crystalline HfC on amorphous HfSiO4 with 4.5 O/nm² between them | ML-DFT-r2SCAN (remark: a learned potential made the glass; this method failed a lab check) | effective work function (EWF) 3.86 eV
AlP/In0.6875Al0.0625Ga0.25As on GaSb(001) | ML-HSE06+SOC (remark: this method failed a lab check) | valence-band edge of AlP above that of In0.6875Al0.0625Ga0.25As -0.42 eV
La4Hf6TaBi8N3 in P-3m1, No. 164 | ML-DFT-PBEsol | estimated band-gap energy 0.00 eV
Ag2HgI2 in C2/m | ML-G0W0 with spin-orbit coupling | estimated band-gap energy 2.20 eV
NaPdGe in I4/mmm, neutral Pd vacancy, Pd-rich | ML-DFT-r2SCAN | formation energy E_f 1.53 eV
a-Ta2O5-SiO2-HfO2-La2O3 (molar ratio 30:41.3:25.3:3.3) | ML-r2SCAN with HSE06's shift (remark: a learned potential made the glass; this method failed a lab check) | estimated optical band gap (Tauc) 5.04 eV
Sn2CaSi4B2O14 in I-42m, No. 121 | ML-DFT-r2SCAN | static relative permittivity 11.2
amorphous As23Sb17Se60 | ML-r2SCAN+rVV10 (remark: a learned potential made the glass) | density (d) 4.77 g/cc
Ba3SrRu2O9 in C2/c, No. 15 | ML-DFT-r2SCAN | high-frequency dielectric constant 5.11
film of Pt3Pb on β-Ga2O3(-201) | ML-r2SCAN with HSE06 band edges (remark: this method failed a lab check) | Φ_Bn 1.02 eV
LuScZn2Cr5O18 in P-31c | ML-DFT-HSE06 | estimated band-gap energy 1.97 eV
WNi3Cu2 in Amm2, No. 38, (111)-oriented surface | ML-DFT-r2SCAN | surface energy 2.32 J/m2
Hg3ZnS4 in P-43m, No. 215, H interstitial defect, in the growth that favours it most | ML-r2SCAN+rVV10 with HSE06 band edges (remark: further charges may be stable) | formation energy (E_F = E_g/2) 0.65 eV
CaNb2O6 in Pbam, O migration by the vacancy mechanism, charge: -2, path: the easiest | ML-HSE06 on a learned potential's paths | E_m 0.58 eV
Zn(YS3)2·2H2O in P21/c, No. 14 | ML-r2SCAN and r2SCAN+rVV10 | static relative permittivity 9.8
AuAl2(111)/1L-ZrS2 junction | ML-r2SCAN+rVV10 with HSE06 band edges (remark: this method failed a lab check) | Φ_Bn 0.36 eV
VCrRh2 in Fm-3m, No. 225 | ML-r2SCAN, quasi-harmonic to first order | mean linear thermal expansion coefficient at 300 K from r2SCAN 8.7 ppm/K
AgNbO3/Sr0.5Pb0.5Zr0.25Ti0.75O3 on YScO3(001) | an ML model of a dielectric-dependent hybrid+SOC (remark: this method failed a lab check) | conduction-band edge of Sr0.5Pb0.5Zr0.25Ti0.75O3 above that of AgNbO3 0.55 eV
Cd0.75Mg0.25S0.5Se0.5/HgSe on Zn0.25Cd0.75Se(001) | ML-HSE06+SOC (remark: this method failed a lab check) | conduction-band edge of HgSe above that of Cd0.75Mg0.25S0.5Se0.5 -1.20 eV
cubic TiIr3(100) contact on rhombohedral IrF3(10-11) | ML-r2SCAN+rVV10 with HSE06 band edges (remark: this method failed a lab check) | Φ_Bn 1.97 eV
Zr6Ti4Al9Fe2Pd8 in C2/m, No. 12 | ML-DFT-r2SCAN | shear modulus μ 65 GPa
Hg(ClO3)(OH) in Pbcm, No. 57 | ML-DFT-HSE06 | estimated band-gap energy 4.36 eV
Y2O3 in Ia-3, Zr on Y's site | ML-PBE0 (remark: further charges may be stable) | (1+/0) defect level above the top of the valence band 5.41 eV
RaSi5O11 in P21/c, No. 14 | ML-r2SCANh | high-frequency dielectric constant 2.49